Estimated by a model fitted to DFT

ML-estimated HSE06 predicts that one Nb atom in place of a host Hf atom and the Be-on-Hf substitution side by side in monoclinic HfO2 has a binding energy at E_F = mid-gap of 0.78 eV.